1. GaSb/Al0.875Ga0.125As0.9375Sb0.0625 heterojunction, coherently strained to (001)-oriented GaAs: ML-HSE06 + spin-orbit coupling (remark: this method failed a lab check) ΔE_v (GaSb relative to Al0.875Ga0.125As0.9375Sb0.0625) 1.52 eV
2. amorphous Ge24As11Te65: an ML model of a learned potential specific mass 5.27 g cm⁻³
3. Mo, dilute Ru solute: ML-DFT-r2SCAN solution energy relative to the elemental solute 0.60 eV
4. CaMg2 on GaSb(110): ML-r2SCAN with HSE06 band edges (remark: this method failed a lab check) electron injection barrier 0.23 eV
5. Au(111)/YTaO4(010) stack: ML-r2SCAN+rVV10 with HSE06 band edges electron injection barrier 1.93 eV
6. amorphous Al21As32Se47: ML-r2SCAN+rVV10 (remark: a learned potential made the glass) Young's modulus E 27.7 GPa
7. Ca2NiSe3 (P-3m1): ML-DFT-HSE06 high-frequency dielectric constant ε_∞ 6.67
8. P63mc AlN(11-20) on P-3m1 CaMg2N2(0001), fit 2: ML-r2SCAN+rVV10 with HSE06 band edges ΔE_v (AlN relative to CaMg2N2) -1.16 eV
9. PrSrKCl6 (P-31c): ML-r2SCAN+rVV10 valence-band hole effective mass 8.5 mₑ
10. Ni4Pd8Y (I4/mmm): ML-DFT-r2SCAN plasma frequency 3.83 eV
11. GaN(10-10) contacted by Cr3Ge: ML-r2SCAN with HSE06 band edges (remark: this method failed a lab check) electron injection barrier 0.96 eV
12. LiCa2CuSeS2 (Fmm2): ML-DFT-HSE06 predicted E_g 2.72 eV
13. ZrGaSi (P21/m): ML-DFT-r2SCAN predicted E_g 0.00 eV
14. ordered Ba0.25Sr0.25Ca0.5F2 (110) surface (I4/mmm): ML-DFT-r2SCAN E_surf 0.51 J/m^2
15. La0.7P0.3S1.8/4H-SiC interface: ML-r2SCAN with hybrid band edges (remark: a learned potential made the glass; this method failed a lab check) ΔE_c (La0.7P0.3S1.8 relative to 4H-SiC) 0.65 eV
16. Hg0.1875Mg0.8125S/Al0.75Ga0.25As0.375P0.625 heterojunction, coherently strained to (001)-oriented GaAs: ML-HSE06 + spin-orbit coupling (remark: this method failed a lab check) ΔE_v (Hg0.1875Mg0.8125S relative to Al0.75Ga0.25As0.375P0.625) -1.45 eV
17. amorphous Al48Si22Hf20Sr10 oxide: ML-r2SCAN with HSE06's shift (remark: a learned potential made the glass; this method failed a lab check) predicted Tauc band gap 6.06 eV
18. monolayer SnS on AuIn2(111): ML-r2SCAN+rVV10 work of adhesion W_adh for rigid separation 0.59 J/m^2
19. Ni3Ga11TmCa (R32): ML-DFT-r2SCAN plasma frequency 3.79 eV
20. ZnCaSi3C7 (P21): ML-DFT-r2SCAN electronic part of the relative permittivity at the r²SCAN level 7.91
21. In2Ti3Sc3 (Pm): ML-DFT-r2SCAN incompressibility 80 GPa
22. SrTe2F10 (C2/c): ML-r2SCAN+rVV10 valence-band hole effective mass 4.5 mₑ
23. tetragonal ScPO4(110) on a cubic Si(110) substrate, lattice match 2: ML-r2SCAN+rVV10 with HSE06 band edges ΔE_v (ScPO4 relative to Si) -4.57 eV
24. a-La25.4Nb10.4O64.2: ML-r2SCAN+rVV10 (remark: a learned potential made the glass) gravimetric density 5.87 g cm⁻³